crystal, space group, system, theory, result
V2RuPt, P-4m2, (112) surface, ML-RPBE, adsorption energy of CO calculated with the RPBE functional -1.81 eV
Mg2NbN3, Cmcm, "N vacancy (V_{N}) diffusion, ion charge: -3, path: the easiest", ML-r²SCAN on a learned potential's paths, Em 1.52 eV